{"compound": "Y3Pd12Bi", "space_group": "P4/mmm", "method": "ML-DFT (r2SCAN)", "absorption cross section per unit volume of a small sphere in water from 400 to 700 nm [μm²/μm³]": 11.0}
{"compound": "Ca2Cu5Au5", "space_group": "Pmmm", "method": "ML-DFT (r2SCAN)", "absorption cross section per unit volume of a small sphere in water from 400 to 700 nm [μm²/μm³]": 28.0}
{"compound": "La2PtAgGa", "space_group": "P2_1/m", "method": "ML-DFT (r2SCAN)", "absorption cross section per unit volume of a small sphere in water from 400 to 700 nm [μm²/μm³]": 21.3}
{"compound": "SrCaCo3", "space_group": "Cmcm", "method": "ML-DFT (r2SCAN)", "absorption cross section per unit volume of a small sphere in water from 400 to 700 nm [μm²/μm³]": 17.9}
{"compound": "ZnGa2Bi", "space_group": "P1", "method": "ML-DFT (r2SCAN)", "absorption cross section per unit volume of a small sphere in water from 400 to 700 nm [μm²/μm³]": 7.70}
{"compound": "YTa2CrC4", "space_group": "Cmcm", "method": "ML-DFT (r2SCAN)", "absorption cross section per unit volume of a small sphere in water from 400 to 700 nm [μm²/μm³]": 13.4}
{"compound": "Ba2LaZn3Ga4", "space_group": "P-4m2", "method": "ML-DFT (r2SCAN)", "absorption cross section per unit volume of a small sphere in water from 400 to 700 nm [μm²/μm³]": 17.1}
{"compound": "Cu5Pt6Ni", "space_group": "Immm", "method": "ML-DFT (r2SCAN)", "absorption cross section per unit volume of a small sphere in water from 400 to 700 nm [μm²/μm³]": 16.0}
{"compound": "Nb2Al10Cu2Ag", "space_group": "P1", "method": "ML-DFT (r2SCAN)", "absorption cross section per unit volume of a small sphere in water from 400 to 700 nm [μm²/μm³]": 9.4}
{"compound": "Ir2MoGe", "space_group": "P4/mmm", "method": "ML-DFT (r2SCAN)", "absorption cross section per unit volume of a small sphere in water from 400 to 700 nm [μm²/μm³]": 7.98}
{"compound": "Hf3YFe4", "space_group": "P4/mmm", "method": "ML-DFT (r2SCAN)", "absorption cross section per unit volume of a small sphere in water from 400 to 700 nm [μm²/μm³]": 11.9}
{"compound": "VCoPdZn", "space_group": "F-43m", "method": "ML-DFT (r2SCAN)", "absorption cross section per unit volume of a small sphere in water from 400 to 700 nm [μm²/μm³]": 10.9}
{"compound": "La3In4Ga9Ni2", "space_group": "P-6m2", "method": "ML-DFT (r2SCAN)", "absorption cross section per unit volume of a small sphere in water from 400 to 700 nm [μm²/μm³]": 12.0}
{"compound": "Y3Sb4Pt2Rh2", "space_group": "P-3", "method": "ML-DFT (r2SCAN)", "absorption cross section per unit volume of a small sphere in water from 400 to 700 nm [μm²/μm³]": 14.9}
{"compound": "Ba3Zn10Mg", "space_group": "R-3m", "method": "ML-DFT (r2SCAN)", "absorption cross section per unit volume of a small sphere in water from 400 to 700 nm [μm²/μm³]": 17.4}
{"compound": "La8RhAg2", "space_group": "C2/m", "method": "ML-DFT (r2SCAN)", "absorption cross section per unit volume of a small sphere in water from 400 to 700 nm [μm²/μm³]": 18.6}
{"compound": "Ba2Sr4Sc3", "space_group": "Fmmm", "method": "ML-DFT (r2SCAN)", "absorption cross section per unit volume of a small sphere in water from 400 to 700 nm [μm²/μm³]": 44.0}
{"compound": "LaY3Cu4Ge6", "space_group": "Cmcm", "method": "ML-DFT (r2SCAN)", "absorption cross section per unit volume of a small sphere in water from 400 to 700 nm [μm²/μm³]": 12.3}
{"compound": "V2Pt4Sb", "space_group": "C2/m", "method": "ML-DFT (r2SCAN)", "absorption cross section per unit volume of a small sphere in water from 400 to 700 nm [μm²/μm³]": 9.9}
{"compound": "Sn2Ir4Ga3Ge", "space_group": "P-4m2", "method": "ML-DFT (r2SCAN)", "absorption cross section per unit volume of a small sphere in water from 400 to 700 nm [μm²/μm³]": 16.0}
{"compound": "Y6S5Au", "space_group": "Cmmm", "method": "ML-DFT (r2SCAN)", "absorption cross section per unit volume of a small sphere in water from 400 to 700 nm [μm²/μm³]": 42.1}
{"compound": "Pd2Pt6Mg", "space_group": "C2/m", "method": "ML-DFT (r2SCAN)", "absorption cross section per unit volume of a small sphere in water from 400 to 700 nm [μm²/μm³]": 13.4}
{"compound": "La2IrSi2", "space_group": "C2/m", "method": "ML-DFT (r2SCAN)", "absorption cross section per unit volume of a small sphere in water from 400 to 700 nm [μm²/μm³]": 15.0}
{"compound": "Ti8Co2Rh", "space_group": "C2/m", "method": "ML-DFT (r2SCAN)", "absorption cross section per unit volume of a small sphere in water from 400 to 700 nm [μm²/μm³]": 10.5}
{"compound": "TbPd4P2", "space_group": "P4_2/mnm", "method": "ML-DFT (r2SCAN)", "absorption cross section per unit volume of a small sphere in water from 400 to 700 nm [μm²/μm³]": 22.1}
{"compound": "SiW", "space_group": "Fd-3m", "method": "ML-DFT (r2SCAN)", "absorption cross section per unit volume of a small sphere in water from 400 to 700 nm [μm²/μm³]": 12.0}
{"compound": "Sr2Au4Pd3Sn", "space_group": "Pnc2", "method": "ML-DFT (r2SCAN)", "absorption cross section per unit volume of a small sphere in water from 400 to 700 nm [μm²/μm³]": 24.0}
{"compound": "La2Au3Fe4", "space_group": "Fmmm", "method": "ML-DFT (r2SCAN)", "absorption cross section per unit volume of a small sphere in water from 400 to 700 nm [μm²/μm³]": 17.0}
{"compound": "La2RhGe7", "space_group": "P-4m2", "method": "ML-DFT (r2SCAN)", "absorption cross section per unit volume of a small sphere in water from 400 to 700 nm [μm²/μm³]": 12.8}
{"compound": "SmRh2Si2", "space_group": "I4/mmm", "method": "ML-DFT (r2SCAN)", "absorption cross section per unit volume of a small sphere in water from 400 to 700 nm [μm²/μm³]": 20.4}
{"compound": "Sr2Cu4InGa3", "space_group": "P-4m2", "method": "ML-DFT (r2SCAN)", "absorption cross section per unit volume of a small sphere in water from 400 to 700 nm [μm²/μm³]": 29.3}
{"compound": "ordered LaPd2In0.5Ga1.5", "space_group": "P-4m2", "method": "ML-DFT (r2SCAN)", "absorption cross section per unit volume of a small sphere in water from 400 to 700 nm [μm²/μm³]": 28.5}